Ti2ZrN4 (space group Cmcm) was studied in ML-DFT (r2SCAN), where its vibrational Helmholtz free energy at 200 K equals 66.6 meV/atom.
BONH₂ (space group #19) was studied in ML-DFT (r2SCAN), where its vibrational Helmholtz free energy at 200 K equals 201.0 meV/atom.
Sr3Bi4 (space group P42/mnm) was studied in ML-DFT (r2SCAN), where its incompressibility K equals 34 GPa.
Within ML-r2SCAN+rVV10, P6/mmm ZrB2(10-11) on P-3m1 HfS2(0001) is found to have an interface dipole potential of -1.06 eV.